crystal & space group & case & method & E$_{f}$ (close antisite pair) [eV] \\
\hline
tetragonal SrGd$_{2}$Se$_{4}$ & I$\bar{4}$2d & pair of Se_Sr and Sr_Se antisite defects, charge: 0 & ML-r2SCAN+rVV10 & 5.28 \\